Estimated by a model fitted to DFT

When hexagonal YCuO2(11-20) grown on orthorhombic SrN6(001) is calculated with estimated r2SCAN+rVV10, the interface separation energy is 1.02 J/m².
When hexagonal Ti(10-11) grown on L12 NbRh3(110) is calculated with estimated r2SCAN+rVV10, the interface separation energy is 5.58 J/m².